ML estimates for real and hypothetical materials:

Within ML-r²SCAN+D3, glassy Se₀.₄₆As₀.₄₃Ge₀.₁₁ (remark: a learned potential made the glass) is found to have a formation energy per atom (ΔE_f) of -0.03 eV per atom.

Within ML-DFT (r2SCAN), glassy silicon scandium titanium oxynitride (Si₀.₅₈Sc₀.₂₈Ti₀.₁₄O₀.₉₈₉N₀.₅₈₁) (remark: a learned potential made the glass) is found to have a formation energy per atom (ΔE_f) of -2.39 eV per atom.

amorphous Al49Si44La7 oxide was studied in ML-DFT (r2SCAN) (remark: a learned potential made the glass), where its formation energy per atom (ΔE_f) equals -3.07 eV per atom.

Within ML-DFT (r2SCAN), glassy Si₀.₇₃Ti₀.₂Ta₀.₀₇O₂.₀₄ (remark: a learned potential made the glass) is found to have a formation energy per atom (ΔE_f) of -2.95 eV per atom.

amorphous Si77Sr23 oxynitride with 20% N was studied in ML-DFT (r2SCAN) (remark: a learned potential made the glass), where its formation energy per atom (ΔE_f) equals -2.60 eV per atom.

Within ML-DFT (r2SCAN), amorphous Al76Si24 oxynitride with 34% N (remark: a learned potential made the glass) is found to have a formation energy per atom (ΔE_f) of -2.37 eV per atom.

amorphous Y46Al41Ta13 oxide was studied in ML-DFT (r2SCAN) (remark: a learned potential made the glass), where its formation energy per atom (ΔE_f) equals -3.40 eV per atom.

glassy Te₀.₈₁Ge₀.₀₈Si₀.₀₆Sb₀.₀₅ was studied in ML-r²SCAN+D3 (remark: a learned potential made the glass), where its formation energy per atom (ΔE_f) equals 0.07 eV per atom.

Within ML-DFT (r2SCAN), glassy La₀.₃₇Ga₀.₃₄Si₀.₂₉O₁.₆₅ (remark: a learned potential made the glass) is found to have a formation energy per atom (ΔE_f) of -3.06 eV per atom.

amorphous Al91Y9 oxide was studied in ML-DFT (r2SCAN) (remark: a learned potential made the glass), where its formation energy per atom (ΔE_f) equals -3.18 eV per atom.

glassy Si₀.₆₉Al₀.₂₄Ti₀.₀₇O₁.₈₈ was studied in ML-DFT (r2SCAN) (remark: a learned potential made the glass), where its formation energy per atom (ΔE_f) equals -2.96 eV per atom.

Within ML-r²SCAN+D3, glassy S₀.₇₇Se₀.₁₃As₀.₁ (remark: a learned potential made the glass) is found to have a formation energy per atom (ΔE_f) of 0.03 eV per atom.

Within ML-r²SCAN+D3, glassy Te₀.₆₃Sb₀.₃₇ (remark: a learned potential made the glass) is found to have a formation energy per atom (ΔE_f) of 0.00 eV per atom.

Within ML-r²SCAN+D3, amorphous As19S67Te14 (remark: a learned potential made the glass) is found to have a formation energy per atom (ΔE_f) of 0.04 eV per atom.

glassy gallium strontium oxynitride (Ga₀.₅₈Sr₀.₄₂O₀.₇N₀.₃₉₄) was studied in ML-DFT (r2SCAN) (remark: a learned potential made the glass), where its formation energy per atom (ΔE_f) equals -1.93 eV per atom.

Within ML-DFT (r2SCAN), glassy silicon oxynitride (SiO₁.₀₈₅N₀.₆₁) (remark: a learned potential made the glass) is found to have a formation energy per atom (ΔE_f) of -2.13 eV per atom.

amorphous Ta46Al35As19 oxide was studied in ML-DFT (r2SCAN) (remark: a learned potential made the glass), where its formation energy per atom (ΔE_f) equals -2.82 eV per atom.

glassy Sb₀.₄₇As₀.₂₄Se₀.₂₂Ta₀.₀₇ was studied in ML-r²SCAN+D3 (remark: a learned potential made the glass), where its formation energy per atom (ΔE_f) equals -0.12 eV per atom.

Within ML-DFT (r2SCAN), glassy Ta₀.₅₂Si₀.₂₉La₀.₁₉O₂.₁₇ (remark: a learned potential made the glass) is found to have a formation energy per atom (ΔE_f) of -3.10 eV per atom.

Within ML-r²SCAN+D3, glassy S₀.₉₁Si₀.₀₇Se₀.₀₂ (remark: a learned potential made the glass) is found to have a formation energy per atom (ΔE_f) of -0.12 eV per atom.

glassy Te₀.₄₁Se₀.₄Ta₀.₁₁Sb₀.₀₈ was studied in ML-r²SCAN+D3 (remark: a learned potential made the glass), where its formation energy per atom (ΔE_f) equals -0.16 eV per atom.

Within ML-DFT (r2SCAN), glassy Al₀.₆₉Ta₀.₁₂La₀.₁₁Si₀.₀₈O₁.₆₆ (remark: a learned potential made the glass) is found to have a formation energy per atom (ΔE_f) of -3.17 eV per atom.

glassy Te₀.₇₉As₀.₁₄Ge₀.₀₇ was studied in ML-r²SCAN+D3 (remark: a learned potential made the glass), where its formation energy per atom (ΔE_f) equals 0.11 eV per atom.

glassy Te₀.₈₃As₀.₀₇Ge₀.₀₅Ga₀.₀₅ was studied in ML-r²SCAN+D3 (remark: a learned potential made the glass), where its formation energy per atom (ΔE_f) equals 0.06 eV per atom.

glassy Te₀.₇₃Ge₀.₁₇Sc₀.₁ was studied in ML-r²SCAN+D3 (remark: a learned potential made the glass), where its formation energy per atom (ΔE_f) equals -0.07 eV per atom.

Within ML-r²SCAN+D3, amorphous Ge19As21Sb6Se54 (remark: a learned potential made the glass) is found to have a formation energy per atom (ΔE_f) of -0.10 eV per atom.

Within ML-DFT (r2SCAN), glassy silicon yttrium tantalum oxynitride (Si₀.₆₈Y₀.₂Ta₀.₁₂O₁.₀₈₄N₀.₅₈₄) (remark: a learned potential made the glass) is found to have a formation energy per atom (ΔE_f) of -2.36 eV per atom.

glassy S₀.₅₆Se₀.₃₂Sb₀.₁₂ was studied in ML-r²SCAN+D3 (remark: a learned potential made the glass), where its formation energy per atom (ΔE_f) equals 0.04 eV per atom.

glassy Si₀.₅₅Ta₀.₂₉Mg₀.₁₆O₁.₉₈ was studied in ML-DFT (r2SCAN) (remark: a learned potential made the glass), where its formation energy per atom (ΔE_f) equals -2.93 eV per atom.

glassy Mg₀.₄₆Al₀.₃₃La₀.₁₆Si₀.₀₅O₁.₂₉ was studied in ML-DFT (r2SCAN) (remark: a learned potential made the glass), where its formation energy per atom (ΔE_f) equals -3.10 eV per atom.

glassy As₀.₄₂Te₀.₂₄Al₀.₁₉Sb₀.₁₅ was studied in ML-r²SCAN+D3 (remark: a learned potential made the glass), where its formation energy per atom (ΔE_f) equals -0.20 eV per atom.

Within ML-DFT (r2SCAN), a-SiLaAlOxNy (Si:La:Al = 80:14:6, O:N = 60:40) (remark: a learned potential made the glass) is found to have a formation energy per atom (ΔE_f) of -2.23 eV per atom.